# A fitted model's guesses for possibly hypothetical materials

When C16H22OLa [P-1] is calculated with ML-r²SCAN+rVV10, the hole mass is 8.6 m_e.

We ran ML-r2SCAN on Au1 F14 Tl2 U1 Yb1 [I$\bar{4}$m2] and found that its hole mass is 7.1 m_e.

When Ca3 Cl8 Na2 [C2/m] is calculated with ML-r²SCAN+rVV10, the hole mass is 5.1 m_e.

We ran ML-r2SCAN on Cr2 K1 Nb1 S4 [Ama2] and found that its hole mass is 3.3 m_e.